Q: What does ML-r²SCAN+rVV10 give for Er2RhSn3 [I23]?
A: The compression modulus is 89 GPa.

Task: estimate the ML-r²SCAN with HSE06 band edges result for AuSn/H-terminated diamond(111) (remark: this method failed a lab check).
Answer: barrier height Φ$_{Bn}$ 4.82 eV